Machine-learning estimates for possibly hypothetical materials (not simulated directly)

| Formula | Functional | Remark | low-frequency dielectric constant |
|---|---|---|---|
| amorphous Zn–Al–Sn–Te–O (12.9 at.% Zn, 9 at.% Al, 8.6 at.% Sn, 8.6 at.% Te and 60.9 at.% O) | ML-DFT-r2SCAN | a learned potential made the glass | 13.3 |
| amorphous Bi–Al–O–N (22.6 at.% Bi, 19.3 at.% Al, 48.8 at.% O and 9.3 at.% N) | ML-DFT-r2SCAN | a learned potential made the glass | 18.3 |
| amorphous Ga–Ta–O (19 at.% Ga, 15 at.% Ta and 66 at.% O) | ML-DFT-r2SCAN | a learned potential made the glass | 13.3 |
| amorphous Si–Ca–Al–O–N (23.9 at.% Si, 18.6 at.% Ca, 1.8 at.% Al, 29.6 at.% O and 26.2 at.% N) | ML-DFT-r2SCAN | a learned potential made the glass | 10.7 |